Estimates, from a fitted model

Columns: ML-estimated formation enthalpy per atom [eV/atom]; ML-estimated melting point [kelvins]; ML-estimated volume per atom [Å³]; ML-estimated thermal conductivity k [W/(m K)]
Ce3Hg11 | -0.40 989 24.3 12.8
As2Hg | 0.02 742 24.6 2.20
F2Ga2GeO4 | -2.41 1556 10.86 7.9
Al2CoMg | -0.33 1285 15.24 28.8
Te2Zn | -0.34 984 27.6 1.52
CdFFeO4Si | -2.32 1393 11.66 3.93
AlCa2Hf | -0.19 1220 28.5 19.0
Li2O5Zr2 | -3.28 1967 11.42 3.28